Surrogate-model predictions for materials that may not exist (not calculations):

compound & symmetry & method & highest plasma frequency [eV] \\
\hline
Y3Mn13B2 & P6/mmm & ML-r²SCAN & 1.85 \\